Neither calculated nor measured, every value below is a machine-learned model's estimate of what the named method would find. Some random noise has been added.

The value we adopt for the surrogate r2SCAN film-substrate work of separation (including relaxation, with the impurity remaining on the surface where it is more stable) of orthorhombic perovskite-type YAlO3(100) coated with In(101), with 11.4 O atoms per square nanometre at the boundary (remark: not checked against measurements) is 1.5 J/m2.
Applied to silicon with a single Mn atom replacing Si sitting right next to Ge on a host lattice site, surrogate HSE06 gives the defect binding energy (pair and separate parts all uncharged, positive means bound) as 0.3 eV.
For one As atom in place of a host Si atom at the plane of contact between GdSi2 and Si(110) (remark: an idealized interface), we find the surrogate r2SCAN segregation energy (best interface site versus semiconductor bulk, negative values favour pile-up) to be -1.12 eV.
Entry for the nearest-neighbour configuration of Ca substituting for La and Te on the O sublattice in hexagonal La2O3: surrogate HSE06 neutral-pair binding energy = 0.4 eV.
Entry for Fe at an interstitial site and substitutional Fe on the Si site side by side in 4H-SiC (remark: all defects neutral): surrogate HSE06 binding energy = about 4.0 eV.
Method: surrogate HSE06; property: defect-pair binding energy (all species neutral, positive for attraction); structure: GeO2 (P42/mnm) containing Ni at a site normally held by Ge and one Co atom in an interstitial position as nearest neighbours; value: 3.76 eV.
The table lists the surrogate HSE06 defect-defect binding energy for Pt at an interstitial site with the Li-on-Ge substitution as its nearest neighbour in germanium (remark: all defects neutral) as 3.3 eV.
